Surrogate-model predictions

wurtzite AlN, Li at an interstitial site adjacent to a N self-interstitial (Liᵢ–Nᵢ) | ML-estimated HSE06 | association energy (energy released on pairing) for n-type limit, EF = Ec: 2.48 eV
sphalerite ZnTe, Te-site N adjacent to Te-site P (N_Te–P_Te) | ML-predicted HSE06 | association energy (energy released on pairing) for N_Te⁻¹ + P_Te⁻¹ → (N_Te-P_Te)⁻²: -0.23 eV
α-Al₂O₃ in R3̄c, Al-site B adjacent to O-site I (B_Al–I_O) | ML-HSE06 | association energy (energy released on pairing) for B_Al⁻² + I_O⁺¹ → (B_Al-I_O)⁻¹: 3.17 eV
2H-MoS₂ in P6₃/mmc, S-site P adjacent to Be at an interstitial site (P_S–Beᵢ) | ML-predicted HSE06 | association energy (energy released on pairing) for n-type limit, EF = Ec: 0.63 eV
h-BN in P63/mmc, Cu on B's site next to Nb on B's site | surrogate HSE06 | association energy (energy released on pairing) for Cu_B⁻² + Nb_B⁰ → (Cu_B-Nb_B)⁻²: 0.97 eV
cubic diamond (C), substitutional B dopant adjacent to O at an interstitial site (B_C–Oᵢ) | surrogate HSE06 | association energy (energy released on pairing) for p-type limit, EF = Ev: 1.43 eV
4H-SiC, Si-site Sc adjacent to Co at an interstitial site (Sc_Si–Coᵢ) | estimated HSE06 | association energy (energy released on pairing) for neutral defects: 3.06 eV
diamond cubic Si in Fd-3m, interstitial C next to interstitial Cr | estimated HSE06 | association energy (energy released on pairing) for Cᵢ⁰ + Crᵢ⁺¹ → (Cᵢ-Crᵢ)⁺¹: 1.31 eV
diamond-cubic Ge in Fd-3m, N on Ge's site next to Te on Ge's site | ML-estimated HSE06 | association energy (energy released on pairing) for p-type limit, EF = Ev: 1.08 eV
zinc-blende GaAs, Ga-site Be adjacent to As-site F (Be_Ga–F_As) | estimated HSE06 | association energy (energy released on pairing) for Be_Ga⁻¹ + F_As⁰ → (Be_Ga-F_As)⁻¹: 0.52 eV
alpha-quartz SiO₂ in P3₂21, Si-site C adjacent to O-site Se (C_Si–Se_O) | ML-estimated HSE06 | association energy (energy released on pairing) for C_Si⁰ + Se_O⁺¹ → (C_Si-Se_O)⁺¹: 1.51 eV
beta-Si₃N₄, Si-site Fe adjacent to Si-site P (Fe_Si–P_Si) | ML-HSE06 | association energy (energy released on pairing) for neutral defects: 4.41 eV
2H-WSe2 in P63/mmc, Na on W's site next to a vacancy of Se | ML-predicted HSE06 | association energy (energy released on pairing) for Na_W⁻¹ + v_Se⁰ → (Na_W-v_Se)⁻¹: 1.59 eV
anatase (TiO₂), O-site F adjacent to O-site P (F_O–P_O) | ML-predicted HSE06 | association energy (energy released on pairing) for EF = Ev + Eg/2: -0.17 eV
cubic Y₂O₃, H at an interstitial site adjacent to H at an interstitial site (Hᵢ–Hᵢ) | ML-HSE06 | association energy (energy released on pairing) for n-type limit, EF = Ec: -0.29 eV
bixbyite In₂O₃ in Ia3̄, In-site Mo adjacent to an O vacancy defect (Mo_In–v_O) | ML-predicted HSE06 | association energy (energy released on pairing) for Mo_In⁺² + v_O⁺² → (Mo_In-v_O)⁺⁴: -1.27 eV
tetragonal SrTiO₃, Sr-site Ta adjacent to N at an interstitial site (Ta_Sr–Nᵢ) | surrogate HSE06 | association energy (energy released on pairing) for Ta_Sr⁺³ + Nᵢ⁺³ → (Ta_Sr-Nᵢ)⁺⁶: 0.32 eV
m-ZrO₂, Zr-site Nb adjacent to Zr-site Zn (Nb_Zr–Zn_Zr) | ML-predicted HSE06 | association energy (energy released on pairing) for Nb_Zr⁰ + Zn_Zr⁻² → (Nb_Zr-Zn_Zr)⁻²: 0.16 eV
alpha-SnO, Sn-site Al adjacent to Co at an interstitial site (Al_Sn–Coᵢ) | estimated HSE06 | association energy (energy released on pairing) for neutral defects: 1.02 eV
zinc-blende ZnSe in F-43m, Al on Zn's site next to B on Zn's site | ML-HSE06 | association energy (energy released on pairing) for EF = Ev + Eg/2: -0.23 eV
zinc-blende SiGe in F-43m, S on Si's site next to S on Si's site, an ordered alloy | surrogate HSE06 | association energy (energy released on pairing) for S_Si⁰ + S_Si⁰ → (S_Si-S_Si)⁰: 0.67 eV
monoclinic HfO₂ in P2₁/c, Hf-site La adjacent to Ni at an interstitial site (La_Hf–Niᵢ) | ML-predicted HSE06 | association energy (energy released on pairing) for Fermi level at the host's own trapped hole's level: 0.04 eV
HfSiO4 in I41/amd, Be on Hf's site next to Na on Si's site | surrogate HSE06 | association energy (energy released on pairing) for Be_Hf⁻¹ + Na_Si⁺¹ → (Be_Hf-Na_Si)⁰: 2.76 eV
zinc-blende CdTe in F4̄3m, Cd-site Sc adjacent to a Te self-interstitial (Sc_Cd–Teᵢ) | estimated HSE06 | association energy (energy released on pairing) for p-type limit, EF = Ev: -0.05 eV
wurtzite GaN, Ga-site Nb adjacent to Cu at an interstitial site (Nb_Ga–Cuᵢ) | ML-HSE06 | association energy (energy released on pairing) for Nb_Ga⁰ + Cuᵢ⁻¹ → (Nb_Ga-Cuᵢ)⁻¹: 0.97 eV
HfZrO4 in Pc, Ge on Hf's site next to Lu on Hf's site, an ordered alloy | ML-HSE06 | association energy (energy released on pairing) for n-type limit, EF = Ec: -0.18 eV
cubic InP in F4̄3m, In-site Na adjacent to Li at an interstitial site (Na_In–Liᵢ) | ML-predicted HSE06 | association energy (energy released on pairing) for n-type limit, EF = Ec: 0.87 eV
InGaZnO4 in P2/m, Be on Ga's site next to Ti on In's site, an ordered alloy | estimated HSE06 | association energy (energy released on pairing) for neutral defects: 2.55 eV
tetragonal rutile SnO₂, Sn-site B adjacent to Sn-site Ti (B_Sn–Ti_Sn) | ML-estimated HSE06 | association energy (energy released on pairing) for neutral defects: 0.41 eV
hexagonal La₂O₃ in P3̄m1, La-site Be adjacent to an O vacancy defect (Be_La–v_O) | estimated HSE06 | association energy (energy released on pairing) for Be_La⁻¹ + v_O⁺² → (Be_La-v_O)⁺¹: 0.95 eV
CuAu-I ordered InGaAs2 in P-4m2, F on As's site next to Mg on Ga's site, an ordered alloy | estimated HSE06 | association energy (energy released on pairing) for F_As⁺² + Mg_Ga⁻¹ → (F_As-Mg_Ga)⁺¹: 1.47 eV
hexagonal GeO₂, Ge-site Ag adjacent to N at an interstitial site (Ag_Ge–Nᵢ) | ML-estimated HSE06 | association energy (energy released on pairing) for Ag_Ge⁰ + Nᵢ⁺¹ → (Ag_Ge-Nᵢ)⁺¹: 2.82 eV